Calculated results with some random noise added

F in place of one O atom next to a vacancy on the O site in m-HfO2 was studied in approximate HSE06, where its binding energy for F_O(+1) + v_O(-1) → F_O–v_O(0) equals 0.21 eV.